ML estimates.

triclinic Y7RePbW7O32 in P1, #1 / ML-r2SCAN+U / FM stabilisation energy against the most favourable competing order 0 meV per magnetic atom